Output of a DFT surrogate for known or invented materials (not simulated directly)

With ML-r2SCAN with HSE06 band edges, we obtain for Si replacing In in praseodymium indate perovskite (remark: further charges may be stable; 4f levels left out) a transition level above valence band (0/-1) of 4.25 eV.
Calculations on Ni on Ag's site in BaSrAg2Te2F2 [P4mm] with ML-DFT-HSE06 (remark: further charges may be stable) yield a transition level above valence band (0/-1) of 1.97 eV.
Calculations on a Ru vacancy defect in Ru1 Sb1 Te1 [P2_1/c, no. 14] with ML-r2SCAN with HSE06 band edges (remark: further charges may be stable) yield a transition level above valence band (0/-1) of 0.59 eV.
Calculations on N replacing O in Ca1 O6 Y2 Zr1 [R3, no. 146] with ML-DD-RSH-CAM (remark: further charges may be stable) yield a transition level above valence band (0/-1) of 3.51 eV.
With ML-r2SCAN with HSE06 band edges, we obtain for Mo replacing As in As4 Fe1 [C222_1, no. 20] (remark: further charges may be stable) a transition level above valence band (0/-1) of 1.04 eV.
With ML-DD-RSH-CAM, we obtain for Te vacancy in Al5As3Te3 [Pmm2] (remark: further charges may be stable) a transition level above valence band (0/-1) of 0.93 eV.
With ML-DFT-HSE06, we obtain for interstitial Si in Cu2 S3 Si1 [Cc, no. 9] (remark: further charges may be stable) a transition level above valence band (0/-1) of 1.51 eV.
With ML-DFT-HSE06, we obtain for W replacing Nb in Ag3 Nb1 S2 Se2 [Cmm2, no. 35] (remark: further charges may be stable) a transition level above valence band (0/-1) of 2.14 eV.
Calculations on Li replacing Hg in Ba1 Ca1 Hg1 P2 [Cmc2_1, no. 36] with ML-r2SCAN+rVV10 with HSE06 band edges (remark: further charges may be stable) yield a transition level above valence band (0/-1) of 0.00 eV.
Calculations on interstitial F in F7 Pa1 Rb2 [C2/c, no. 15] with ML-r2SCAN with HSE06 band edges (remark: further charges may be stable) yield a transition level above valence band (0/-1) of 2.29 eV.
With ML-DFT-HSE06, we obtain for C replacing P in As1 Ge2 Hg2 P3 [C2, no. 5] (remark: further charges may be stable) a transition level above valence band (0/-1) of 0.02 eV.
Calculations on N replacing Se in Al4 Se7 Sn1 [Pc, no. 7] with ML-r2SCAN+rVV10 with HSE06 band edges (remark: further charges may be stable) yield a transition level above valence band (0/-1) of 0.60 eV.
Calculations on Ni replacing Cu in Cu1 Er1 S2 [Pnma, no. 62] with ML-r2SCAN with HSE06 band edges (remark: further charges may be stable; 4f levels left out) yield a transition level above valence band (0/-1) of 1.83 eV.
With ML-r2SCAN with HSE06 band edges, we obtain for F replacing O in Bi2 O10 Se3 [C2/c, no. 15] (remark: further charges may be stable) a transition level above valence band (0/-1) of 3.12 eV.
Calculations on Pm on K's site in K2TiSb2S6 [C2/m] with ML-DFT-HSE06 (remark: further charges may be stable; 4f levels left out) yield a transition level above valence band (0/-1) of 1.12 eV.
With ML-r2SCAN+rVV10 with HSE06 band edges, we obtain for F replacing Se in Ir1 K1 Se2 [P-3m1, no. 164] (remark: further charges may be stable) a transition level above valence band (0/-1) of 1.20 eV.